1. Ti2VB6 (titanium vanadium boride) (Pc): ML-r2SCAN reflectivity (550 nm) 51 %
2. AgPd(SO4)2 (C2/m), at 300 K: ML-r2SCAN volumetric heat capacity at constant volume 2.2 MJ/(m³ K)
3. Cu5Au3 (Cmmm): ML-r2SCAN Young's modulus (Y) 109 GPa
4. BiWSeS3 (P3m1): ML-r2SCAN+rVV10 F_vib including zero-point energy at 298 K -15 meV/atom
5. SrRu2Ge2 (strontium ruthenium germanide) (I4/mmm): ML-r2SCAN ρ × λ (worst axis) 36 ×10⁻¹⁶ Ω m²
6. Mg2Cu2Ge (magnesium copper germanide) (Immm): ML-r2SCAN second-order elastic constant C44 28 GPa
7. C2H4AgN3S2 (P2_1/c): ML-r2SCAN+rVV10 second-order elastic constant C44 8 GPa
8. Ag2HfSe3 (P1): ML-r2SCAN spacing of the two lowest CBs 0.3 eV